| Compound | Symmetry | Theory | Rigidity modulus [GPa] |
|---|---|---|---|
| Na2ZnSnO4 | Pc | ML-r2SCAN | 24 |